ML estimates (not simulated directly).

formula & symmetry & system & functional & remark & result \\
\hline
Hf3Ge2 on ZnO(10-10) & - & - & ML-r2SCAN with HSE06 band edges & this method failed a lab check & electron barrier -0.25 eV \\
BaCaZnSbAs & Fmm2, no. 42 & temperature: 300 K & ML-r2SCAN+rVV10 & - & isotopically pure lattice thermal conductivity 1.52 W/(m K) \\
Nb & Im-3m & dilute V solute & ML-r2SCAN & - & heat of solution from its element 0.25 eV \\
YIn$_{3}$O$_{3}$(11-20) & P3, no. 143 & - & ML-r2SCAN & - & work function 3.73 eV \\
Zn3Cu4Al2 & Cmcm & (110) surface & ML-r2SCAN & - & surface energy 1.29 J/m2 \\
Cs$_{7}$GaSn$_{4}$Te$_{16}$(001) & P-42m, no. 111 & from the bulk band edges & ML-r2SCAN & - & ionization energy 4.43 eV \\
Mg7CuO8 & P4/mmm & Mg and Cu on each other's sites, charge: 0 & ML-r2SCAN+U & - & energy to exchange two nearby atoms -0.14 eV \\
ZnSnAsSb(011) & I2$_{1}$2$_{1}$2$_{1}$, no. 24 & from the bulk band edges & ML-r2SCAN & - & ionization energy 4.39 eV \\
Mg$_{4}$Sc$_{6}$O$_{12}$S & I-43m, no. 217 & - & ML-r2SCAN & - & hole mass 6.2 m_e \\
HoTaO$_{3}$ & Ima2, no. 46 & - & ML-HSE06 & 4f levels left out & estimated band gap 2.18 eV \\
half-Heusler DyNiSb (110) with a cubic TiW (111) [bcc (111)] overlayer & - & - & ML-r2SCAN+rVV10 & this method failed a lab check & work of separation 3.09 J/m² \\
NiBeAs(100) & F-43m, no. 216 & - & ML-r2SCAN & - & work function 4.59 eV \\
Cs$_{3}$KFe$_{8}$Si$_{2}$O$_{18}$ & P2$_{1}$/c, no. 14 & - & ML-r2SCAN+U & - & mean electron mass 38 m_e \\
Ca$_{3}$Ir$_{4}$Sb$_{4}$ & P1, no. 1 & - & ML-HSE06 & - & estimated band gap 0.00 eV \\
cadmium pyroborate (Cd$_{2}$B$_{2}$O$_{5}$) & P-1, no. 2 & (110) face & ML-r2SCAN & - & surface energy 0.58 J/m2 \\
ZnO/In$_{0.0625}$Al$_{0.1875}$Ga$_{0.75}$N heterostructure grown on In$_{0.3125}$Al$_{0.6875}$N(0001) & - & - & ML-HSE06 with spin–orbit coupling & this method failed a lab check & electron barrier from the first layer into the second 0.35 eV \\